Machine-learning estimates for known or invented materials

crystal; space group; functional; predicted E_g [eV]
CaSiAg2Mo3S10; I-42m, no. 121; ML-HSE; 1.9
Rh2SiO4F2; Pnma; ML-HSE; 3.0
BaBi2S2F4; Pnma, no. 62; ML-HSE; 2.7
orthorhombic CaNbO3; -; ML-HSE; 0.0